-- ML-estimated band gap of Ce4Se1.8Te1.2O4 [Amm2, no. 38] is 1.21 eV